Within ML-r²SCAN with HSE06 band edges, the Sb_Sn defect in ordered MgSn0.5Si0.5P2 (I-4) (remark: further charges may be stable) is found to have a transition level above valence band (0/-1) of 2.07 eV. Within ML-HSE06, glassy Si31.7Mg3.9O58.6N5.8 (remark: a learned potential made the glass) is found to have an estimated gap with tail states of 5.11 eV.